Surrogate-model predictions

| Crystal | Space group | System | Method | Remark | Result |
|---|---|---|---|---|---|
| Ge | - | (Si_Ge–Pd_Ge) defect complex | ML-predicted HSE | - | complex binding energy for neutral defects (energy cost of separating the pair) 0.07 eV |
| wurtzite BeO | P63mc | (C_i–V_Be) defect complex | surrogate HSE | shallow levels aren't counted | (-/2-) defect level above the top of the valence band 6.34 eV |
| 4H-SiC | P63mc | (Mg_Si–B_Si) defect complex | ML-estimated HSE | - | complex binding energy for neutral defects (energy cost of separating the pair) 0.89 eV |
| A-type La2O3 | - | (B_La–Al_La) defect complex | ML-predicted HSE | - | complex binding energy for (Al_La-B_La)[2-] formed from Al_La[0] + B_La[2-] (energy cost of separating the pair) 0.4 eV |
| diamond cubic Si | Fd-3m | Ag on Si's site next to interstitial Cl | surrogate HSE | - | complex binding energy for (Ag_Si-Cl_i)[+] formed from Ag_Si[0] + Cl_i[+] (energy cost of separating the pair) 0.87 eV |
| 2H-MoS2 | - | (S_i–O_i) defect complex | ML-estimated HSE | - | complex binding energy for neutral defects (energy cost of separating the pair) 0.44 eV |
| GaN | - | (K_i–H_i) defect complex | surrogate HSE | shallow levels aren't counted | (2+/0) defect level above the top of the valence band 2.3 eV |
| HfO2 | Pca21 | Al on Hf's site next to Nb on Hf's site | surrogate HSE | - | complex binding energy for (Al_Hf-Nb_Hf)[6-] formed from Al_Hf[-] + Nb_Hf[5-] (energy cost of separating the pair) -0.25 eV |